Machine-learning estimates, not calculations

| Crystal | Functional | Work of separation [J/m2] |
|---|---|---|
| bcc sodium (100) on cubic BaMoO3 (111) | estimated r2SCAN+rVV10 | 1.06 |
| tetragonal bismuth oxyselenide (101) on cubic potassium oxide (111) | estimated r2SCAN+rVV10 | 0.89 |